Machine-learning estimates, not calculations

R-3m RbSmO₂(10-14) with an I4/mmm VNi₃(112) overlayer was studied in estimated r2SCAN+rVV10 (remark: this method failed a lab check: work of separation), where its work of separation W_sep equals 1.3 J m⁻².
Within estimated r2SCAN+rVV10, Im-3m Mo(111) with a P6/mmm CoSn(0001) overlayer is found to have a work of separation W_sep of 4.4 J m⁻².
Within estimated r2SCAN+rVV10, Fm-3m Au(111) with a Pnma Ni₃B(001) overlayer is found to have a work of separation W_sep of 3 J m⁻².
Within estimated r2SCAN+rVV10, P6₃mc CdSe(11-20) with a Fm-3m Ni(110) overlayer (remark: this method failed a lab check: work of separation) is found to have a work of separation W_sep of 1.9 J m⁻².
Within estimated r2SCAN+rVV10, P-3c1 Mg₄Ta₂O₉(0001) with a P4/mmm FePd(101) overlayer (remark: this method failed a lab check: work of separation) is found to have a work of separation W_sep of 1 J m⁻².
Cmcm CaAg(010) on I41/amd Sn(110) was studied in estimated r2SCAN+rVV10, where its work of separation W_sep equals 1.6 J m⁻².
Nb(110) in contact with MnP-structured NiSi(111) was studied in estimated r2SCAN+rVV10 (remark: this method has passed no lab check, and failed one on pairs that react), where its work of separation W_sep equals 4.2 J m⁻².
P4₂/mnm TaO₂(101) with a P6₃/mmc Ti(0001) overlayer was studied in estimated r2SCAN+rVV10, where its work of separation W_sep equals 3.7 J m⁻².